{"compound": "Nb4InC2N", "space_group": "P-6m2", "method": "ML-r²SCAN", "predicted band gap [eV]": 0.00}
{"compound": "Mg3 Mn2 Te1", "space_group": "#12", "method": "ML-r²SCAN", "predicted band gap [eV]": 0.00}